ML-r2SCAN+rVV10 predicts that Td-WTe₂/BiOBr monolayer has a Wad (unrelaxed) of 0.21 J/m^2. ML-r2SCAN+rVV10 gives Au(111)/WSe₂ monolayer a Wad (unrelaxed) of 0.62 J/m^2. ML-r2SCAN+rVV10 predicts that monolayer PbI2 on Au(100) has a Wad (unrelaxed) of 0.44 J/m^2. ML-r2SCAN+rVV10 predicts that TaS₂/ZrS₂ monolayer has a Wad (unrelaxed) of 0.26 J/m^2. ML-r2SCAN+rVV10 gives Pb(100)/antimonene monolayer a Wad (unrelaxed) of 0.38 J/m^2. ML-r2SCAN+rVV10 gives Hf(0001)/GeSe monolayer a Wad (unrelaxed) of 4.47 J/m^2. ML-r2SCAN+rVV10 gives ZrSiS/Bi₂Se₃ monolayer a Wad (unrelaxed) of 0.30 J/m^2. ML-r2SCAN+rVV10 predicts that In(101)/ZrSe₃ monolayer has a Wad (unrelaxed) of 0.85 J/m^2.